Estimated by a model fitted to DFT

* sapphire (Al₂O₃), Cl–P complex (Cl_O–P_Al): ML-predicted hybrid DFT (HSE06) association energy (isolated defects minus complex) for (Cl_O–P_Al)⁻³ from Cl_O⁺¹ + P_Al⁻⁴ 3.1 eV